Approximate values from a learned model for materials that may not exist (not simulated directly).

Task: estimate the ML-r2SCAN+rVV10 result for AlCr2N3 (P-3m1).
Answer: estimated energy band gap 1.5 eV

Task: estimate the ML-r2SCAN+rVV10 result for GaBiSO$_6$ (P$\bar{3}$1c).
Answer: estimated energy band gap 3.2 eV

Task: estimate the ML-r2SCAN+rVV10 result for melt-quenched amorphous As$_{13}$S$_{38}$Sn$_{16}$Te$_{33}$ (remark: a learned potential made the glass).
Answer: density 4.6 g/cm^3

Q: What does ML-DFT-r2SCAN give for Mg4Ti3TaN8 (R-3m)?
A: The ΔE$_f$ is -1.5 eV per atom.

Q: What does ML-DFT-r2SCAN give for the (1 0 0) surface plane of intermetallic LiWNi$_2$ (Fm$\bar{3}$m)?
A: The work function is 3.9 eV.

Q: What does ML-r2SCAN+rVV10 give for Fm-3m ErSb(100) on I-42m Cu2CdSnTe4(001) (remark: this method failed a lab check)?
A: The work of separation (WoS) is 0.7 J m-2.

Task: estimate the ML-DFT-r2SCAN result for the (1 0 5) surface plane of intermetallic Rh$_2$Zn$_2$Pt$_5$ (I4/mmm).
Answer: surface energy 1.8 J m-2

Task: estimate the ML-r2SCAN+rVV10 result for AuAl$_2$(111)/single-layer ZrS$_2$.
Answer: unrelaxed interfacial cleavage energy 1.0 J m-2

Q: What does ML-r2SCAN+rVV10 give for melt-quenched amorphous SiO$_2$-La$_2$O$_3$-TiO$_2$ (26.6 mol% La$_2$O$_3$ and 8.9 mol% TiO$_2$, balance SiO$_2$) (remark: a learned potential made the glass)?
A: The Young's modulus E is 76 GPa.

Q: What does ML-r2SCAN+rVV10 give for SnCs$_2$I$_6$ double perovskite?
A: The hole effective mass is 1.1 m_e.

Task: estimate the ML-r2SCAN+rVV10 with HSE06 band edges result for the Te$_2$O$_5$(100) [P2$_1$]/CaO(100) [Fm$\bar{3}$m] interface.
Answer: valence band offset E$_v$(Te$_2$O$_5$) − E$_v$(CaO) -1.6 eV

Task: estimate the ML-DFT-r2SCAN result for intermetallic Ce$_4$PdGa$_{12}$ (Im$\bar{3}$m).
Answer: modulus of rigidity (G) 59 GPa

Q: What does ML-DFT-r2SCAN give for the (1 1 0) surface plane of strontium aluminum niobium oxide (Sr$_2$AlNbO$_6$) (Fm$\bar{3}$m)?
A: The ionisation energy is 6.3 eV.

Q: What does ML-DFT-r2SCAN give for Nb6CrRu (I4/mmm)?
A: The ΔE$_f$ is -0.1 eV per atom.

Q: What does ML-DFT-r2SCAN give for the Ir/AlP(110) interface?
A: The γ$_{int}$ is 0.6 J m-2.

Task: estimate the ML-DFT-r2SCAN result for Ca2MgTeO6 (P21/c).
Answer: static dielectric constant 12